Estimated by a model fitted to DFT

* 4H-SiC [P63mc], Cl on C's site next to Cl on C's site: ML-predicted HSE06 hybrid DFT (remark: shallow levels aren't counted) trap level E_t − E_v (+6/+4) 0.6 eV